Machine-learning estimates, not calculations

ML-HSE06 gives the Ag_Hf-Re_Hf associate in monoclinic hafnium oxide in P2_1/c a binding energy of the complex for Ag_Hf[2-] + Re_Hf[3+] -> (Ag_Hf–Re_Hf)[1+] (positive means attraction) of 1.67 eV.